Estimated by a model fitted to DFT

Task: estimate the estimated HSE06 result for the nickel interstitial adjacent to a scandium dopant on a hafnium site (Ni$_{i}$–Sc$_{Hf}$) in monoclinic hafnium(IV) oxide (P2$_{1}$/c).
Answer: pair binding energy (energy cost of separating the pair) for Sc$_{Hf}$[−] + Ni$_{i}$[−] -> (Sc$_{Hf}$–Ni$_{i}$)[2−] 0.1 eV

Q: What does ML-HSE06 give for a fluorine dopant on a silicon site adjacent to a boron dopant on a carbon site (F$_{Si}$–B$_{C}$) in 4H-carborundum?
A: The pair binding energy (energy cost of separating the pair) for Fermi energy at the conduction band edge is 1.14 eV.

Q: What does ML-HSE06 give for I on N's site next to interstitial Ga in wurtzite GaN (P63mc)?
A: The pair binding energy (energy cost of separating the pair) for neutral pair from neutral constituents is 0.52 eV.

Q: What does estimated HSE06 give for Be on Zr's site next to Ta on Zr's site in monoclinic ZrO2 (P21/c) (remark: shallow levels aren't counted)?
A: The E$_{c}$ − ε(2+/+) is 4.59 eV.